Estimates, from a fitted model

# ML-estimated band gap [electronvolts]; ML-estimated thermal conductivity λ [W/(m K)]; ML-estimated linear thermal expansion coefficient [10⁻⁶/K]; ML-estimated bulk modulus [GPa]
Ge$_{8}$As$_{6}$Se$_{2}$S$_{17}$ 2.23 1.4 17.6 17.6
CsSbSi₂S₆ 2.81 0.77 18.5 18.6
Na2Sr(SiS3)2 3.75 1.0 16.6 29.0
CsTiPO$_{5}$ 3.30 2.0 9.3 80
Li2In2PSe6 2.37 1.6 13.0 29.5
Hg$_{2}$SbS$_{2}$I$_{3}$ (Cmcm) 2.13 0.41 28.1 17.7
YDyS$_{3}$ 2.31 1.5 11.3 79
NdMnSbS 0.62 2.4 13.3 54